Machine-learning estimates, not calculations

We ran surrogate r2SCAN+rVV10 on V$_{2}$AlC (0001) on top of Hf$_{3}$Ge$_{2}$ (100) and found that its work of separation is 3.8 J/m².

We ran surrogate r2SCAN+rVV10 on WSi$_{2}$ (110) on top of Sb$_{2}$S$_{3}$ (100) (remark: this method failed a lab check: work of separation) and found that its work of separation is 1.17 J/m².

When CoSn$_{2}$ (100) on top of TaB (010) is calculated with surrogate r2SCAN+rVV10, the work of separation is 3.33 J/m².

When Sr$_{2}$Nb$_{5}$O$_{9}$ (001) on top of TiO$_{2}$ (100) [P4$_{2}$/mnm] is calculated with surrogate r2SCAN+rVV10 (remark: this method failed a lab check: work of separation), the work of separation is 1.68 J/m².

When K (110) on a SrF$_{2}$ (111) substrate is calculated with surrogate r2SCAN+rVV10 (remark: this method failed a lab check: a work of adhesion's change between two substrates), the work of separation is 0.28 J/m².

When Ti$_{4}$O$_{5}$ (001) on top of PtIn$_{2}$ (110) is calculated with surrogate r2SCAN+rVV10, the work of separation is 1.6 J/m².

When Sc$_{2}$C (0001) on top of B (10$\bar{1}$1) is calculated with surrogate r2SCAN+rVV10 (remark: this method failed a lab check: work of separation), the work of separation is 4 J/m².

When AlPO$_{4}$ (10$\bar{1}$0) on top of InBO$_{3}$ (10$\bar{1}$1) is calculated with surrogate r2SCAN+rVV10, the work of separation is 1.79 J/m².